Machine-learning estimates, not calculations

When In substituting for Si next to Ta substituting for Si (In(Si)–Ta(Si)) in zinc-blende Si0.5Ge0.5 (ordered alloy) is calculated with ML-estimated HSE06 (remark: shallow levels aren't counted), the (0/-) charge transition level below the CBM is 0.13 eV. When F at a substitutional site next to Sb at a substitutional site (F(Ge)–Sb(Ge)) in diamond-cubic Ge [Fd-3m] is calculated with ML-predicted HSE06 (remark: shallow levels aren't counted), the (+/0) charge transition level below the CBM is 0.47 eV. When Y substituting for Zr next to Zn substituting for Zr (Y(Zr)–Zn(Zr)) in monoclinic ordered Hf0.5Zr0.5O2 [Pc] (ordered alloy) is calculated with surrogate HSE06 (remark: shallow levels aren't counted), the (0/-) charge transition level below the CBM is 4.72 eV. We ran ML-predicted HSE06 on Ta substituting for Hf next to Na in an interstitial position (Ta(Hf)–Na(i)) in ferroelectric orthorhombic HfO2 (remark: shallow levels aren't counted) and found that its (0/2-) charge transition level below the CBM is 1.07 eV. We ran ML-estimated HSE06 on Al at a substitutional site next to Mn in an interstitial position (Al(C)–Mn(i)) in diamond (C) (remark: shallow levels aren't counted) and found that its (0/-) charge transition level below the CBM is 0.31 eV. We ran ML-predicted HSE06 on B substituting for In next to a P self-interstitial (B(In)–P(i)) in zinc-blende InP [F-43m] (remark: shallow levels aren't counted) and found that its (2+/+) charge transition level below the CBM is 1.08 eV. When La substituting for Al next to Zr substituting for Al (La(Al)–Zr(Al)) in 2H-AlN is calculated with ML-HSE06 (remark: shallow levels aren't counted), the (+/0) charge transition level below the CBM is 1.17 eV. We ran surrogate HSE06 on K on Zn's site next to Na on Zn's site in zinc-blende ZnS (remark: shallow levels aren't counted) and found that its (+/0) charge transition level below the CBM is 3.3 eV. When Ti on Zr's site next to Y on Si's site in ZrSiO4 [I41/amd] is calculated with surrogate HSE06 (remark: shallow levels aren't counted), the (2-/3-) charge transition level below the CBM is 0.01 eV. We ran ML-HSE06 on Cu substituting for Al next to F substituting for O (Cu(Al)–F(O)) in alpha-Al2O3 [R-3c] (remark: shallow levels aren't counted) and found that its (-/3-) charge transition level below the CBM is 0.2 eV. We ran surrogate HSE06 on interstitial Cu next to interstitial H in alpha-quartz SiO2 [P3221] (remark: shallow levels aren't counted) and found that its (0/2-) charge transition level below the CBM is 0.59 eV. We ran ML-estimated HSE06 on La substituting for Zr next to P substituting for O (La(Zr)–P(O)) in monoclinic ZrO2 [P2_1/c] (remark: shallow levels aren't counted) and found that its (+/0) charge transition level below the CBM is 2.51 eV.